Surrogate-model predictions

cubic Ag3PO4(110) with a monoclinic HfS3(001) overlayer by ML-predicted r2SCAN+rVV10 -> separation work 0.55 J/m^2
P41212 Ti5Si4(101) on Ibam Ba2ZnAs2(010) by ML-predicted r2SCAN+rVV10 (remark: this method failed a lab check: work of separation) -> separation work 1.22 J/m^2